{"formula": "Zn2GeSiP4", "sg": "I-4", "case": "Al on Ge's site", "xc": "ML-r2SCAN with HSE06 band edges", "remark": "further charges may be stable", "E(0/1−) - E_VBM [eV]": 0.0}
{"formula": "N20H12ClO2PS", "sg": "P-1, No. 2", "xc": "ML-r2SCAN+rVV10", "predicted energy band gap [eV]": 3.9}
{"formula": "cubic sodium bromide (100)/tetragonal copper gallium diselenide (101) interface", "xc": "ML-r2SCAN+rVV10 with HSE06 band edges", "VBM of NaBr relative to CuGaSe2 [eV]": -2.1}
{"formula": "Ca3Mn2AgP3", "sg": "R3, No. 146", "case": "(10-10) slab, from the bulk band edges", "xc": "ML-r2SCAN+rVV10", "E_vac − E_VBM [eV]": 3.2}